A fitted model's guesses for real and hypothetical materials (not first-principles results)

ML-DFT-r2SCAN run on Sr14Sc6InO29(11-20) surface (No. 156) finished: surface energy = 0.9 J/m^2
ML-DFT-r2SCAN run on YSc2Pd4Zn (No. 166) finished: ħω_p = 4.5 eV
ML-DFT-r2SCAN run on ordered ZnTe0.875S0.125 (No. 216) finished: mean linear CTE at 300 K = 9 ppm/°C
ML-HSE06+SOC run on ordered CdSe0.25S0.75 (No. 63) finished: average electron effective mass = 0.16 m₀